Compound  Symmetry  Case  Method  Remark  Result
interface between ZrCo<sub>2</sub> and ZnO(0001)  -  -  ML-r2SCAN with HSE06 band edges  this method failed a lab check  electron Schottky barrier -0.74 eV
GaAs/InAs heterostructure, pseudomorphic on InP(001)  -  -  ML-HSE06 with spin–orbit coupling  this method failed a lab check  ΔE<sub>c</sub> (second layer relative to the first layer) -0.39 eV
TiLa<sub>3</sub>TeSe<sub>5</sub>  I4<sub>1</sub>md  Se-on-La antisite defect, Δμ at the growth limit of lowest defect ΔH<sub>f</sub>  ML-r2SCAN+rVV10 with HSE06 band edges  further charges may be stable  formation energy (E<sub>F</sub> = E<sub>g</sub>/2) 1.64 eV
interface between AuZn and AlP(001)  -  -  ML-r2SCAN with HSE06 band edges  this method failed a lab check  electron Schottky barrier 0.95 eV
interface between VP and InAs(110)  -  -  ML-DFT (r2SCAN)  -  interfacial energy 1.48 J m⁻²
amorphous Ti68Y32 oxynitride with 28% N  -  -  ML-r2SCAN+rVV10  a learned potential made the glass  energy of formation from the elements -3.00 eV per atom
Ba<sub>3</sub>Sb<sub>4</sub>  Fdd2  -  ML-r2SCAN+rVV10  -  m<sub>e</sub>* 0.49 m_e
MoFe<sub>3</sub>O<sub>6</sub>  Ia-3  -  ML-r2SCAN+U and HSE06  -  electronic contribution to the dielectric constant 6.32
a-B<sub>2</sub>O<sub>3</sub>/SiGe insulator-semiconductor interface  -  -  ML-r2SCAN with hybrid band edges  a learned potential made the glass; this method failed a lab check  ΔE<sub>c</sub> (insulator relative to the semiconductor) 4.17 eV
Mg<sub>8</sub>Zr<sub>9</sub>As<sub>7</sub>Au  Pm  -  ML-DFT (PBEsol)  -  estimated bandgap 0.00 eV
SnMn<sub>5</sub>O<sub>8</sub>  P1  -  ML-r2SCAN+U  -  modulus of elasticity in shear 48.2 GPa
SnRu<sub>2</sub>Ba  P-6  -  ML-r2SCAN+rVV10  -  estimated bandgap 0.00 eV
amorphous Zn71Ta20Ag9 oxide  -  -  ML-DFT (r2SCAN)  a learned potential made the glass  low-frequency dielectric constant 16.0
TaNi3 on BeTe(110)  -  -  ML-r2SCAN with HSE06 band edges  this method failed a lab check  electron Schottky barrier 1.67 eV
V3Mg  Pm-3n  neutral V vacancy, V-rich  ML-DFT (r2SCAN)  -  energy of formation 2.01 eV
Pt<sub>5</sub>Sn<sub>3</sub>Zr<sub>6</sub>KSe<sub>18</sub>  P-1  neutral Sn vacancy, μ_Sn at the Sn-rich limit  ML-r2SCAN+rVV10  -  energy of formation 1.45 eV